HfPtO4 (P-1), O vacancy hopping, ion charge: -2, path: the easiest by ML-HSE06 on a learned potential's paths => migration barrier 1.32 eV
Rb2KGaBi2 (Ibam) by ML-r2SCAN+rVV10 (remark: without LO-TO splitting) => highest zone-center phonon frequency 172 cm⁻¹
Zr2GaN (R-3m) by ML-r2SCAN => formation energy -1.22 eV per atom
I41/amd HfSiO4(100) on P63/mmc MoTe2(0001), fit 2 by ML-r2SCAN+rVV10 with HSE06 band edges => valence offset (film less substrate) -3.94 eV
Mg2MnRuN4 (I-4) by ML-r2SCAN => predicted band gap 0.00 eV
amorphous Si56Ti34B10 oxide by ML-r2SCAN+rVV10 (remark: a learned potential made the glass) => formation energy -3.01 eV/atom
HfW3Pd6 (P6_3/mcm), (0001) slab by ML-r2SCAN => work function 4.50 eV
Pd3V2S8 (P-3m1) by ML-r2SCAN+rVV10 => mean electron effective mass 0.99 electron masses
As2Si3O9 (P6_3/m), Pb on the As site (Pb_{As}) by ML-DD-RSH-CAM (remark: further charges may be stable) => transition level above valence band (0/-1) 2.92 eV
Ta2RuNiSn2 (I-42d) by ML-HSE06 => electronic permittivity 19.5
CoRu6Al5 (Cmmm) by ML-r2SCAN => plasma frequency 4.31 eV
ZnPd3Pt2 (Cmmm) by ML-r2SCAN => plasma frequency 5.20 eV
ZrIr2 on ZnO(10-10) by ML-r2SCAN with HSE06 band edges (remark: this method failed a lab check) => electron barrier -0.27 eV
ZnPtCl6 (R-3), (01-12) surface by ML-r2SCAN+rVV10 => ionization potential 7.87 eV
Zr(0001) [P6_3/mmc] contact on Bi2SiO5(110) [Cmc2_1] by ML-r2SCAN+rVV10 with HSE06 band edges (remark: this method failed a lab check) => electron barrier 0.70 eV
non-crystalline hafnium indium calcium oxide (In/(Hf+In+Ca) = 0.33, Ca/(Hf+In+Ca) = 0.23) by ML-r2SCAN (remark: a learned potential made the glass) => static dielectric constant 16.7
Cu6TiO8 (Pc), (0 1 0) slab by ML-r2SCAN => ionization potential 5.62 eV
Be2BPN4 (P2_1/c) by ML-r2SCAN => bulk modulus 270 GPa
non-crystalline ZrHfAlON (18.9 at.% Zr, 10.6 at.% Hf, 9.8 at.% Al, 34.6 at.% O and 26.1 at.% N) by ML-r2SCAN with HSE06's shift (remark: a learned potential made the glass; this method failed a lab check) => predicted Tauc gap 3.35 eV
Ni2Si(100) [Pnma] contact on CdS(110) [F-43m] by ML-r2SCAN+rVV10 with HSE06 band edges (remark: this method failed a lab check) => electron barrier 0.28 eV
SrCaMgPd (F-43m) by ML-r2SCAN => plasma frequency 4.36 eV
MnZrO3 (R-3) by ML-r2SCAN+U => hole mass 7.4 m_e
film of Cu3VS4(100) [P-43m] on InP(100) [F-43m] by ML-r2SCAN+rVV10 (remark: this method failed a lab check) => work of separation 1.07 J/m²
non-crystalline silicon lanthanum oxide (La/(Si+La) = 0.45) by ML-r2SCAN with HSE06's shift (remark: a learned potential made the glass; this method failed a lab check) => predicted Tauc gap 6.36 eV
Ru (P63/mmc), dilute Hf solute by ML-r2SCAN => heat of solution from its element -0.52 eV
HgxMg1−xTe (x = 0.125)/MgS1−xTex (x = 0.875) heterojunction, (001) orientation, at the in-plane lattice constant of MgTe by ML-HSE06 + SOC (remark: this method failed a lab check) => electron barrier from the first layer into the second 0.27 eV
Sr3CaRuO6 (R-3c) by ML-r2SCAN => bulk modulus 115 GPa
Ba2YBiO6 (Fm-3m), (2 1 1) slab by ML-r2SCAN+rVV10 => surface energy 1.44 J/m²
LaAl12O19 (P6_3mc), (0001) slab by ML-RPBE => adsorption energy of H by RPBE -0.51 eV
C28H18Cl6 (P-1), (0 1 -1) slab by ML-r2SCAN+rVV10 => surface energy 0.10 J/m²
ordered K2SrTa1.5Nb0.5O7 (Amm2) by ML-r2SCAN => shear modulus 72 GPa
K3LaCe2S6 (P-1) by ML-r2SCAN+rVV10 => predicted band gap 0.85 eV